YH<sub>2</sub>(110)/PbI<sub>2</sub>(0001) [4H polytype]; ML-r2SCAN+rVV10 (remark: this method failed a lab check); ideal work of separation 0.69 J/m²
Ba<sub>2</sub>ZrS<sub>4</sub>(110) on top of Si(110), fit 3; ML-r2SCAN+rVV10 with HSE06 band edges; band offset VBM(Ba<sub>2</sub>ZrS<sub>4</sub>) − VBM(Si) -1.44 eV
beryllium aluminum nitride Be<sub>3</sub>AlN<sub>3</sub> in R3m, (11-20) surface; an ML model of the study of adsorption in HSE06 (starting from r2SCAN+rVV10's structures); oxygen adsorption energy calculated with the HSE06 hybrid functional 0.72 eV
Sc2PbC in P63/mmc; ML-DFT-PBEsol; predicted bandgap energy 0.00 eV
YRh/In<sub>2</sub>AsP(001) interface; ML-r2SCAN with HSE06 band edges (remark: this method failed a lab check); electron Schottky barrier -0.33 eV
Ca<sub>3</sub>ZnGeWO<sub>12</sub> in P-1, at 300 K; ML-DFT (r2SCAN); monoisotopic lattice thermal conductivity 2.27 W/mK
strontium calcium gallium fluoride SrCaGaF<sub>7</sub> in P2/c; ML-DFT (r2SCAN); m<sub>e</sub>* 0.61 m₀
tantalum cadmium silver fluoride Ta<sub>2</sub>Cd<sub>2</sub>AgF<sub>12</sub> in P2<sub>1</sub>; ML-r2SCAN+rVV10; m<sub>e</sub>* 2.38 m₀